# Estimates from a network trained on simulations for possibly hypothetical materials (not simulated directly)

At the ML-r2SCAN+rVV10 level, Sr3SiSn2Se5S3 (P-1, No. 2) shows a shear modulus of 16 GPa.

According to ML-r2SCAN, Zr15GeO32 (P1) has a shear modulus of 85 GPa.